Rough figures, taken from calculations and perturbed at random.

The short answer is that the approximate HSE06 transition level ε(1+/0) measured from the VBM for F on O's site next to a vacancy of O in MgO (Fm-3m) (remark: at or just beyond a band edge in HSE06) is about 6.79 eV.
Approximate r2SCAN | interstitial H next to interstitial O in monoclinic HfO2 (P21/c) | transition level ε(2+/1+) measured from the VBM | about -0.3 eV
The predicted transition level ε(1-/2-) measured from the VBM for the complex formed by Si on the As site and a Ga-on-As antisite defect in zinc-blende GaAs (F4̄3m), using approximate r2SCAN, is about 0.71 eV.
Using approximate PBE0, we find that the transition level ε(2-/3-) measured from the VBM for the complex formed by N on the O site and C on the Al site in α-Al₂O₃ (R3̄c) is about 7.11 eV.
Our approximate HSE06 estimate of the transition level ε(2+/2-) measured from the VBM for C on the O site in ordered Hf₀.₅Zr₀.₅O₂ (Pc, modeled as an ordered alloy) is 3.32 eV.
[approximate r2SCAN] The transition level ε(0/1-) measured from the VBM for the complex formed by Ta on the Hf site and La on the Zr site in ordered Hf₀.₅Zr₀.₅O₂ (Pc, modeled as an ordered alloy) is about 4.0 eV.
Next is the complex formed by an O-site vacancy and F on the O site in baddeleyite-type HfO₂, where approximate r2SCAN puts the transition level ε(0/1-) measured from the VBM at 4.50 eV.
We report the approximate HSE06 transition level ε(4+/3+) measured from the VBM for the complex formed by vanadium on the Si site and Cl on the C site in 4H-SiC (P6₃mc) (remark: Cl_C–vanadium_Si(+4) may not be converged; at or just beyond a band edge in HSE06) as about -0.5 eV.
Turning to the complex formed by an Al-site vacancy and Ga on the Al site in w-AlN (remark: Ga_Al–v_Al can rearrange into a lower defect), the approximate r2SCAN transition level ε(2-/3-) measured from the VBM amounts to about 3.02 eV.
The value we adopt for the approximate HSE06 transition level ε(1-/2-) measured from the VBM of In on Sn's site next to In on Sn's site in alpha-SnO (P4/nmm) is about 0.38 eV.
